README: all listed values are machine-learned estimates of what the stated method would give and should not be cited as calculations or measurements. Some random noise has been added.

System: a defect pair in SiGe, ordered as zinc blende (the real alloy is random) with the N interstitial next to the La_Ge substitutional defect; functional: surrogate HSE06; binding energy (separated minus paired, all defects neutral): about 2.4 eV.
Q: What is the surrogate HSE06 defect binding energy (pair and separate parts all uncharged, positive means bound) for the first-neighbour pair formed by one Y atom in place of a host Si atom and Au on the Si sublattice in SiGe (F-43m)? A: 0.8 eV.
Result for a complex of one vacancy and three C on adjoining lattice sites in Si after capturing Zn at an interstitial site, surrogate HSE06 level, interstitial trapping energy (energy before capture minus energy after, neutral charge states throughout): 4.99 eV.
With the surrogate HSE06 functional, the stepwise interstitial binding energy for a single P2V defect in Ge (Fd-3m) with interstitial Al attached (remark: all defects neutral) works out to 5.5 eV.
As for an extra Cu atom between lattice sites held at a cluster of three Be substituted next to a vacancy in silicon (remark: all defects neutral), the binding energy of the added interstitial with surrogate HSE06 comes out at about 2.3 eV.
The defect-defect binding energy that surrogate HSE06 assigns to the nearest-neighbour configuration of the Cu-on-Si substitution and a single Sc atom replacing Si in SiGe (F-43m) (remark: all defects neutral) is 0.6 eV.
In the surrogate HSE06 description of the nearest-neighbour pair of Hf substituting for Ge and Na on the Ge sublattice in germanium, the neutral complex binding energy is about 2.20 eV.
In this work, the neutral-interstitial binding energy for the B interstitial trapped by a cluster of three Sn substituted next to a vacancy in germanium at the surrogate HSE06 level is 4.9 eV.
As for a complex of one vacancy and two Ge and two As on adjoining lattice sites in Si (Fd-3m) (remark: all defects neutral), the total cluster binding energy with surrogate HSE06 comes out at about 4.2 eV.
Modelling the nearest-neighbour configuration of a single In atom replacing Si and Li on the Si sublattice in silicon (remark: all defects neutral) with surrogate HSE06, one finds that the binding energy is about 1.62 eV.
Our surrogate HSE06 estimate of the defect binding energy (pair and separate parts all uncharged, positive means bound) for the first-neighbour pair formed by a single Ti atom replacing Si and substitutional Al on the Si site in silicon is about 0.39 eV.
Turning to a cluster of one Si and two Sn substituted next to a vacancy in Ge, the surrogate HSE06 total neutral-cluster binding energy amounts to 1.68 eV.
Evaluating the binding energy (separated minus paired, all defects neutral) for B at a site normally held by Ge as a nearest neighbour of Cu at a site normally held by Si in SiGe with surrogate HSE06 gives 0.26 eV.
The capture energy (drop in energy on adding one neutral interstitial to the neutral cluster) for a vacancy with four Zn on neighbouring lattice sites in Ge (Fd-3m) with B at an interstitial site attached, according to surrogate HSE06, is 2.2 eV.
Using surrogate HSE06, we find that the pairwise binding energy for As on the Ge sublattice paired with the Cu_i defect at nearest-neighbour distance in SiGe, ordered as zinc blende (the real alloy is random) (remark: all defects neutral) is about 0.04 eV.
Surrogate HSE06 neutral-state binding energy for the 1NN complex of Li on the Ge sublattice with a substitutional Cl atom in Ge (Fd-3m): 2.78 eV.
We consider the Zr_i defect bound to a single InV defect in germanium, for which the surrogate HSE06 trapping energy (energy released when the neutral cluster binds one more neutral interstitial) is 2.6 eV.
Turning to interstitial Au attached to a single As3V defect in germanium, the surrogate HSE06 capture energy (drop in energy on adding one neutral interstitial to the neutral cluster) amounts to 3.5 eV.
